Surrogate-model predictions

LaRh2 (100) grown on SrRuO3 (100) by ML-r²SCAN+rVV10 → work of separation 2.81 J/m²
Fm-3m La(111) on Cc Cu2SiS3(010) by ML-r²SCAN+rVV10 (remark: this method failed a lab check: work of separation) → work of separation 2.33 J/m²
P63/mmc NiSb(10-10) on Cmcm NiB(010) by ML-r²SCAN+rVV10 → work of separation 1.44 J/m²
Pt2Si (101) grown on TbHg (100) by ML-r²SCAN+rVV10 → work of separation 3.55 J/m²
SrPd2 (111) grown on cubic HfO2 (111) by ML-r²SCAN+rVV10 (remark: this method failed a lab check: work of separation) → work of separation 1.2 J/m²
TaIr3 (111) grown on AgCoO2 (0001) by ML-r²SCAN+rVV10 (remark: this method failed a lab check: work of separation) → work of separation 2.87 J/m²
PtGe (101) grown on VTc (111) by ML-r²SCAN+rVV10 → work of separation 4.38 J/m²
CaTi2O4 (001) grown on Ta3B2 (110) by ML-r²SCAN+rVV10 → work of separation 2.61 J/m²
P4/nmm BiOBr(001) on P41212 MgAs4(101) by ML-r²SCAN+rVV10 → work of separation 0.32 J/m²
Co2FeAl (110) grown on TaP (001) by ML-r²SCAN+rVV10 → work of separation 4.71 J/m²
V3Ge (100) grown on SrO (100) by ML-r²SCAN+rVV10 (remark: this method failed a lab check: work of separation) → work of separation 1.33 J/m²
YPtSb (110) grown on hexagonal BN (0001) by ML-r²SCAN+rVV10 → work of separation 0.38 J/m²
K (110) bonded to LiGaO2 (010) (β-NaFeO2 structure) by ML-r²SCAN+rVV10 (remark: this method failed a lab check: a work of adhesion's change between two substrates) → work of separation 0.72 J/m²
I4/mcm Pt3Ge(101) on R32 Ni3S2(10-11) by ML-r²SCAN+rVV10 → work of separation 1.84 J/m²
LaGa2 (0001) grown on TiW (111) [bcc (111)] by ML-r²SCAN+rVV10 → work of separation 3.61 J/m²
Ca (001) bonded to KCl (001) (rock salt structure) by ML-r²SCAN+rVV10 (remark: this method failed a lab check: a work of adhesion's change between two substrates) → work of separation 0.22 J/m²
P63/mmc Mg(0001) on P63/m Ba4Ta2O9(0001) by ML-r²SCAN+rVV10 (remark: this method failed a lab check: work of separation) → work of separation 0.27 J/m²
Ni2Si (101) grown on Ni2Ge (101) by ML-r²SCAN+rVV10 → work of separation 4.29 J/m²
NbP (001) grown on Co2FeAl (111) by ML-r²SCAN+rVV10 → work of separation 4.82 J/m²
Sb2Se3 (100) grown on KZnF3 (100) by ML-r²SCAN+rVV10 → work of separation 0.38 J/m²
KAs (001) grown on RbIO3 (11-20) by ML-r²SCAN+rVV10 → work of separation 0.65 J/m²
NbP (001) grown on Ta2C (01-11) by ML-r²SCAN+rVV10 → work of separation 4.14 J/m²
P213 CoSi(110) on Imma Zn2SnO4(100) [spinel (110)] by ML-r²SCAN+rVV10 (remark: this method failed a lab check: work of separation) → work of separation 1.97 J/m²
Ag(111) on BaWO4(101) (scheelite structure) by ML-r²SCAN+rVV10 (remark: this method failed a lab check: a work of adhesion's change between two substrates) → work of separation 0.45 J/m²
GeAsSe (001) grown on RuGe (100) by ML-r²SCAN+rVV10 → work of separation 1.07 J/m²
P-31m Ta2N(10-10) on R-3m Y2C(0001) by ML-r²SCAN+rVV10 → work of separation 2.61 J/m²
Zn (0001) grown on MgAu (100) by ML-r²SCAN+rVV10 → work of separation 1.79 J/m²
Pa (110) grown on Cu3NbSe4 (110) by ML-r²SCAN+rVV10 (remark: this method failed a lab check: work of separation) → work of separation 2.04 J/m²
Pt3Ge (112) grown on TiAl3 (112) by ML-r²SCAN+rVV10 → work of separation 4 J/m²
I41/amd YVO4(110) on Pnma SrCaSn(100) by ML-r²SCAN+rVV10 → work of separation 0.92 J/m²
NiAl (110) grown on Bi2MgO6 (110) by ML-r²SCAN+rVV10 (remark: this method failed a lab check: work of separation) → work of separation 5.68 J/m²
HfSe3 (101) grown on As2Te3 (001) by ML-r²SCAN+rVV10 → work of separation 0.33 J/m²